ML estimates for known or invented materials (not calculations).

ML-r2SCAN with HSE06 band edges predicts that Mg on Ga's site in Sr6Y2Ga4O15 [C2] (remark: further charges may be stable) has an acceptor ionization energy (0/−1) of 1.22 eV. ML-HSE gives Ra2TiSe5 [No. 31] an estimated E_g of 1.54 eV. ML-r2SCAN+rVV10, averaged at 300 K gives SrSbO2F [No. 63] an avg. m_h* of 2.30 m₀. ML-r2SCAN with HSE06's shift gives amorphous Si63Ba27Ta6Al4 oxide (remark: a learned potential made the glass; this method failed a lab check) an estimated E_g (Tauc) of 5.92 eV.